These calculated values have been blurred a little, so none is exact.

With approximate r2SCAN, the energy at the substitutional site in the third Si atomic layer relative to the main interface site for a substitutional Tl impurity (Ge or Si site) at the Ge-on-Si(110) interface (1.59×10¹⁴ per cm²) is 0.25 eV.
Checked the approximate r2SCAN energy of an interstitial at the interface relative to the main interface site for O as an interstitial at the interface of Ge on Si0.25Ge0.75(001) (1.59×10¹⁴ per cm²) (remark: the alloy is an ordered stand-in) and got -0.04 eV.
Based on approximate r2SCAN, the energy at the Al site in bulk In0.5Al0.5P relative to the main interface site for an interfacial Mn impurity occupying the Al, Ga or In site in the In0.5Al0.5P-on-In0.5Ga0.5P(001) heterostructure (1.55×10¹⁴ per cm²) is estimated at about 0.1 eV.
For the energy difference, bulk interstitial in In0.5Ga0.5As minus principal interface site for an interstitial fluorine atom at the interface of In0.5Ga0.5As grown on (001)-oriented InP (1.43×10¹⁴ per cm²), the approximate r2SCAN value is about 0.2 eV.
Property: energy at the substitutional site in the third Si atomic layer relative to the main interface site; system: GaP on Si(001) with Al incorporated on Si sites at the interface (1.69×10¹⁴ per cm²); approximate r2SCAN value: about 0.97 eV.
Q: What is the approximate HSE06 E(interstitial in Ge interior) − E(main interface site) for Cu (interstitial) at the boundary between the Si0.5Ge0.5 layer and the underlying Ge(001) (1.55×10¹⁴ per cm²) (remark: another sort of site lies lower; the alloy is an ordered stand-in)? A: 0.3 eV.
Using approximate HSE06, we find that the relative energy when substituting for Ga in the first In0.5Ga0.5P atomic layer (main interface site = 0) for substitutional Mn on the Ga or In site at the In0.5Ga0.5P/GaAs(001) heterointerface (1.56×10¹⁴ per cm²) is about 0.02 eV.
Method: approximate r2SCAN; property: relative energy (Ga site in the 2nd atomic layer of GaAs vs. main interface site); structure: substitutional Fe on the Al or Ga site at the Al0.5Ga0.5As/GaAs(001) heterointerface (1.56×10¹⁴ per cm²); value: 0.04 eV.
If you need the energy for Si-site substitution in the sixth atomic plane of Si with respect to the main interfacial site for lead occupying Ge or Si lattice sites at the interface of Si0.5Ge0.5 on (111)-oriented silicon (1.95×10¹⁴ per cm²) (remark: the alloy is an ordered stand-in), approximate r2SCAN gives 0.0 eV.
The approximate HSE06 functional places the relative energy when substituting for Si in the first Si0.5Ge0.5 atomic layer (main interface site = 0) for B in place of Ge or Si at the interface of Si0.5Ge0.5 on Si(001) (1.69×10¹⁴ per cm²) (remark: the alloy is an ordered stand-in) at about -0.01 eV.
For B in place of Al or Ga at the interface of Al0.25Ga0.75As on GaAs(001) (1.56×10¹⁴ per cm²), the approximate r2SCAN relative energy when substituting for Ga in the first GaAs atomic layer (main interface site = 0) is 0.0 eV.
